Estimates, from a fitted model

For each compound: ML-estimated volume per atom [Å^3]; ML-estimated bulk modulus K [GPa]; ML-estimated highest zone-center phonon frequency [cm-1]
Ge0.6Bi0.4, 25.3 52 188
Cs1.9K0.1HgPdCl6, 30.0 22 337
ZnH7Pd2PO9, 9.67 51 2852
CsHoO4, 17.38 54 877
ZrRu2Ge2 (I4/mmm), 16.06 170 323
WSiO4, 10.67 170 1004
CaVZnP2O9, 11.90 90 1205
C7H9MnCl2N, 11.45 15 3067
KRb2BO3, 18.37 37 1159
NaCu2AsO4, 12.56 63 820
DyScSb, 25.2 73 223
NiP2Pb2S8, 22.3 32 632
LiMoNd2O6, 12.21 110 722
LiFeH6N10 (P21/c), 10.00 22 3110
Sm4In21Au10 (C2/m), 22.2 78 175
CaS2O5, 15.25 25 1107